Surrogate-model predictions

{"compound": "interface between Be(0001) and TiO2(100) (rutile type)", "method": "ML-estimated r²SCAN+rVV10", "remark": "this method failed a lab check: a work of adhesion's change between two substrates", "work of separation [J/m2]": 1.37}
{"compound": "TiAl3(001)/ErMg(111)", "method": "ML-estimated r²SCAN+rVV10", "work of separation [J/m2]": 2.66}
{"compound": "Zr9S2(001)/cubic TaN(100)", "method": "ML-estimated r²SCAN+rVV10", "work of separation [J/m2]": 3.18}
{"compound": "TiSi2(010) [Cmcm]/Ho(10-10)", "method": "ML-estimated r²SCAN+rVV10", "work of separation [J/m2]": 3.58}
{"compound": "δ-NbN(100)/BaCO3(001)", "method": "ML-estimated r²SCAN+rVV10", "remark": "this method failed a lab check: work of separation", "work of separation [J/m2]": 0.8}
{"compound": "Pt2Ge(10-11)/fcc Co(100)", "method": "ML-estimated r²SCAN+rVV10", "work of separation [J/m2]": 3.59}
{"compound": "CaWO4(001)/LiBr(100)", "method": "ML-estimated r²SCAN+rVV10", "work of separation [J/m2]": 0.77}
{"compound": "TaIr3(100)/Zr5Te4(110)", "method": "ML-estimated r²SCAN+rVV10", "work of separation [J/m2]": 2.7}
{"compound": "Pnma ZrGe(001) on Pm-3m FeCo(110)", "method": "ML-estimated r²SCAN+rVV10", "work of separation [J/m2]": 3.13}
{"compound": "V2GaC(0001)/Li(100)", "method": "ML-estimated r²SCAN+rVV10", "work of separation [J/m2]": 2.07}
{"compound": "perovskite CaSnO3(100)/NaLuS2(10-14)", "method": "ML-estimated r²SCAN+rVV10", "work of separation [J/m2]": 1.1}
{"compound": "Co2B(211)/TlF(100)", "method": "ML-estimated r²SCAN+rVV10", "remark": "this method failed a lab check: work of separation", "work of separation [J/m2]": 0.87}
{"compound": "Pm-3m ZrRu(100) on Fm-3m Fe3Si(110)", "method": "ML-estimated r²SCAN+rVV10", "work of separation [J/m2]": 4.42}
{"compound": "I4/mcm V5Si3(110) on Pm-3n Nb3Sn(110)", "method": "ML-estimated r²SCAN+rVV10", "work of separation [J/m2]": 4.96}
{"compound": "Pd(111)/BaNbO3(110)", "method": "ML-estimated r²SCAN+rVV10", "work of separation [J/m2]": 1.99}
{"compound": "V3B4(112)/InTe(100)", "method": "ML-estimated r²SCAN+rVV10", "work of separation [J/m2]": 1.47}